Estimates, from a fitted model

Columns: ML-estimated lattice constant c [Å]; ML-estimated thermal conductivity [W/(m K)]
NdCd4Si2Au (R-3m) is 23.81 22.2
Ga4Br7 (R-3m) is 19.97 1.81
hexagonal KNaBeF4 (P6_3, no. 173) is 8.55 1.92
LaH (P42/mmc) is 4.988 26.2
hexagonal HfNi6Ge6 (P6/mmm, no. 191) is 7.94 12.9
tetragonal SrLaCuBO5 (P4bm, no. 100) is 8.00 4.10
KON (P6mm) is 6.95 1.85
MnSnTb (P63mc) is 6.83 2.73